Surrogate-model predictions

| Compound | Method | Remark | Result |
|---|---|---|---|
| film of tetragonal Ti5Se4(110) on trigonal Li2ZrF6(10-10) | ML-r2SCAN+rVV10 | this method failed a lab check: work of separation | work of interfacial separation 0.4 J m⁻² |
| Na(110) bonded to Ca-terminated orthorhombic perovskite-structured CaTiO3(010) | ML-r2SCAN+rVV10 | this method failed a lab check: a work of adhesion's change between two substrates | work of separation (WoS) 0.5 J m⁻² |
| film of β-Ta2N(10-10) on monoclinic Pt3Si(11-1) | ML-r2SCAN+rVV10 | - | work of interfacial separation 4.1 J m⁻² |
| film of δ-NbN(100) on trigonal BaMg2Sb2(10-11) | ML-r2SCAN+rVV10 | this method failed a lab check: work of separation | work of interfacial separation 0.9 J m⁻² |
| Pmn21 Te2SO7(010) on P42/mnm TiO2(100) | ML-r2SCAN+rVV10 | - | work of interfacial separation 0.3 J m⁻² |
| film of rhombohedral NaInSe2(01-12) on orthorhombic Bi2O2S(021) | ML-r2SCAN+rVV10 | - | work of interfacial separation 0.4 J m⁻² |
| film of hexagonal Mn5Ge3(10-10) on tetragonal AlInAs2(100) [zincblende (110)] | ML-r2SCAN+rVV10 | this method failed a lab check: work of separation | work of interfacial separation 1.5 J m⁻² |
| film of hexagonal Pt2B(0001) on hexagonal ScAl3C3(0001) | ML-r2SCAN+rVV10 | this method failed a lab check: work of separation | work of interfacial separation 2.3 J m⁻² |